Surrogate-model predictions for real and hypothetical materials (not calculations):

monoclinic RbLi₃Na₂I₆ (C2/m) was studied in ML-r²SCAN+rVV10, where its predicted minimum direct band gap equals 4.54 eV. Within ML-r2SCAN, SrRh3Zn2 (P6/mmm) is found to have a tensile modulus of 140 GPa. Within ML-r2SCAN, ZrPtB4 (Pbam) is found to have an energy of formation including the spin-orbit interaction of -0.55 eV per atom. Nb3In12Sn (P4/mmm) was studied in ML-r2SCAN, where its Im ε_inter at ħω = 1.25 eV equals 39.1. monoclinic Lu₂YFeO₆ (P2₁/c) was studied in ML-HSE06, of the electrons alone, at long wavelengths, where its refraction index equals 2.06. GaPt5Cu2 (I4/mmm) was studied in ML-r2SCAN, where its solar absorptance αs (opaque) equals 33.0 %. Within ML-r2SCAN, tetragonal YPt₁₄Ag (P4/mmm) is found to have a predicted SOC-corrected band gap of 0.00 eV. cubic BaSrMgMoO₆ (F-43m) was studied in ML-r2SCAN, where its hole Fröhlich coupling constant equals 4.3.